Approximate values: calculated results with some random noise added.

The short answer is that the approximate r2SCAN meta-GGA energy relative to the main interface site (as an interstitial, in the interface) for the Ge/Si(111) heterojunction with Li incorporated interstitially at the interface (1.95 × 10¹⁴ atoms per square centimeter) is -0.03 eV.
Method: approximate r2SCAN meta-GGA; property: upper bound on the migration barrier (in all three dimensions); structure: silver hopping between interstitial positions in wurtzite zinc monoxide (+1 charge state); value: 0.5 eV.
Going by approximate r2SCAN meta-GGA, the segregation energy (from the interior of In0.5Ga0.5P) for Al in place of Ga or In at the interface of In0.5Ga0.5P on GaAs(001) (1.56×10¹⁴ per cm²) should be about 0.0 eV.
This section concerns a bilayer with ZnPS$_{3}$ on top of ZrSSe, whose electron barrier from the lower sheet into the upper in approximate r2SCAN+rVV10 with HSE06 band edges is about 1.40 eV.
Question: For Si-site In at the junction of amorphous Ti$_{0.50}$(Si,Ge)0.50 with Si$_{0.5}$Ge$_{0.5}$ (sample no. 7, layer 1, site no. 1, local environment: 2 Ge, 2 Si), what is the segregation energy from the bulk in approximate r2SCAN (VASP, relaxed, spin orbit: False)? Answer: -0.62 eV.
Here the upper bound on the migration barrier (in all three dimensions) for tantalum hopping between interstitial positions in ordered crystalline indium gallium zinc oxide (+5 charge state) (remark: The r2SCAN search in the smaller supercell gave a path whose top lies 0.4 eV above this path's highest saddle in that same cell; In r2SCAN a form with the displaced host atom further from the guest, or the host further rearranged, lies up to 1.2 eV below the lowest compact form) is given by approximate r2SCAN meta-GGA as about 2.78 eV.
The energy relative to the main interface site (in place of Ge, in the second atomic layer of Ge) obtained with approximate HSE06 hybrid DFT for the Ge/Si(110) heterojunction with Br incorporated interstitially at the interface (1.59 × 10¹⁴ atoms per square centimeter) (remark: another sort of site lies lower) is -0.31 eV.
In approximate HSE06 hybrid DFT, the transition level below conduction band (0/-1) associated with Y$_{\mathrm{Zr}}$-La$_{\mathrm{Zr}}$ in zircon-type ZrSiO$_{4}$ is about 6.32 eV.
Based on approximate HSE06 hybrid DFT, the transition level below conduction band (-1/-3) for Sn$_{\mathrm{Hf}}$-Al$_{\mathrm{Hf}}$ in monoclinic hafnium(IV) oxide (P2$_{1}$/c, no. 14) is estimated at about 1.0 eV.
Going by approximate HSE06 hybrid DFT, the binding energy (positive if they attract) (Fermi level at the valence band's top) for Zn$_{\mathrm{Si}}$-Sb$_{\mathrm{Si}}$ in diamond cubic elemental silicon (Fd$\bar{3}$m, no. 227) should be 0.45 eV.
Question: For the trigonal Ge$_{2}$Sb$_{2}$Te$_{5}$(0001)/trigonal MgI$_{2}$(0001) heterojunction, what is the conduction offset (film less substrate) in approximate r2SCAN+rVV10 with HSE06 band edges? Answer: about -1.71 eV.
Q: What is the approximate r2SCAN meta-GGA energy relative to the main interface site (in place of Ga, in the interior of GaSb) for Mn in place of Ga at the interface of InAs on GaSb(001) (1.33×10¹⁴ per cm²)? A: about 0.07 eV.
Turning to the CrPb/amorphous Al$_{2}$O$_{3}$ interface (remark: a learned potential made the glass), the approximate r2SCAN meta-GGA unrelaxed work of separation amounts to 0.55 J/m².
Using approximate r2SCAN meta-GGA, we find that the binding energy (positive if they attract) (N_O(-1) + Sb_Sn(+1) → N_O–Sb_Sn(0)) for N on O's site next to Sb on Sn's site in rutile SnO2 (P42/mnm) is 0.91 eV.
